Estimates, from a fitted model

Table. ML-estimated thermal conductivity [W/(m K)].
IrF4 = 3.3
sodium praseodymium oxide (NaPrO$_{2}$) = 3.1
Cs6Rb2Ta4PS25 = 0.67
Cs2.97K0.03Bi2Cl9 = 0.31
rubidium lithium telluride (RbLiTe) = 1.3
RbVSe2 = 1.5
BrCs$_{6}$Ho$_{21}$Te$_{34}$ = 0.8
strontium iron selenide (SrFe$_{2}$Se$_{4}$) = 2.1
tin lead sulfide (Sn$_{5}$Pb$_{2}$S$_{10}$) = 0.9
iron magnesium selenide (FeMg$_{2}$Se$_{4}$) = 1.5
Mn$_{0.97}$Sb$_{1.84}$Ge$_{0.16}$ = 3.2
MgGeAs2 = 8
Fe0.77Sc1.23O3 = 8
mercury manganese oxide (Hg$_{0.56}$Mn$_{0.44}$O) = 3.2
Ho-Mn-In compound HoMn$_{4}$In$_{8}$ = 11
ordered Ca$_{0.5}$Ba$_{0.5}$NO$_{3}$ = 1.5
samarium zirconium chromium fluoride (Sm$_{2}$Zr$_{2}$CrF$_{17}$) = 1.4
AuI$_{3}$ = 0.71
potassium aluminum arsenide (KAlAs$_{4}$) = 1.6
Bi$_{0.3}$Sb$_{1.7}$Se$_{3}$ = 0.69
IrNa$_{4}$PdSSe$_{5}$ = 1.0
BPrSe$_{3}$ = 1.3
gadolinium lanthanum iodide (Gd$_{0.5}$La$_{0.5}$I$_{3}$) [R$\bar{3}$] = 0.62
In2ReO5 = 4.8
Ba3Zr2Se7 = 0.69
As$_{4}$SiSr$_{4}$ = 1.3
copper germanide (CuGe$_{2}$) [P2$_{1}$/c] = 35
potassium tantalum niobium oxide (KTa$_{0.6}$Nb$_{0.4}$O$_{3}$) = 7.6
SbCu$_{0.6}$Zn$_{0.4}$PO = 2.5
lanthanum iron oxide (La$_{3}$Fe$_{5}$O$_{12}$) = 4.3
lanthanum cesium oxide (La$_{4}$Cs$_{6}$O$_{9}$) = 1.3
HfNiN2 = 12